Output of a DFT surrogate for known or invented materials

Q: What does ML-r2SCAN + spin-orbit coupling give for Bi$_{2}$O$_{2}$(SeO$_{4}$) [C2/c]?
A: The spin splitting of the valence band is 0.00 meV.

Task: estimate the ML-r2SCAN + spin-orbit coupling result for CaCu$_{2}$SeO$_{6}$ [I$\bar{4}$m2].
Answer: spin splitting of the valence band 0.07 meV

Task: estimate the ML-r2SCAN + spin-orbit coupling result for ScSeF [P4/nmm].
Answer: spin splitting of the valence band 0.00 meV

Task: estimate the ML-r2SCAN + spin-orbit coupling result for SrBi$_{3}$O$_{4}$F$_{3}$ [P3m1].
Answer: spin splitting of the valence band 2.52 meV

Q: What does ML-r2SCAN + spin-orbit coupling give for ordered Cs$_{1.5}$Li$_{0.5}$Se [R$\bar{3}$c]?
A: The spin splitting of the valence band is 0.00 meV.

Q: What does ML-r2SCAN + spin-orbit coupling give for CsNa$_{5}$Te$_{3}$ [P4$_{2}$/mnm]?
A: The spin splitting of the valence band is 0.00 meV.

Q: What does ML-r2SCAN + spin-orbit coupling give for Nb2Ru3Ge2 [R3m]?
A: The spin splitting of the valence band is 0.44 meV.

Task: estimate the ML-r2SCAN + spin-orbit coupling result for Ba$_{4}$Nb$_{2}$O$_{9}$ [P2$_{1}$/c].
Answer: spin splitting of the valence band 0.00 meV

Q: What does ML-r2SCAN + spin-orbit coupling give for Ag2GaBO4 [P42/mcm]?
A: The spin splitting of the valence band is 0.00 meV.

Task: estimate the ML-r2SCAN + spin-orbit coupling result for DyGaO3 [C2/c].
Answer: spin splitting of the valence band 0.00 meV

Q: What does ML-r2SCAN + spin-orbit coupling give for K$_{3}$Sc$_{10}$N$_{3}$O$_{24}$ [Cc]?
A: The spin splitting of the valence band is 0.04 meV.

Task: estimate the ML-r2SCAN + spin-orbit coupling result for KHgCl$_{3}$ [C2/m].
Answer: spin splitting of the valence band 0.00 meV

Task: estimate the ML-r2SCAN + spin-orbit coupling result for ZnMoO2C [P21/c].
Answer: spin splitting of the valence band 0.00 meV

Q: What does ML-r2SCAN + spin-orbit coupling give for Cs2Li2TiSe4 [C222]?
A: The spin splitting of the valence band is 0.30 meV.

Task: estimate the ML-r2SCAN + spin-orbit coupling result for SnSeS [C2/m].
Answer: spin splitting of the valence band 0.00 meV

Task: estimate the ML-r2SCAN + spin-orbit coupling result for Ba2As3 [P21/c].
Answer: spin splitting of the valence band 0.00 meV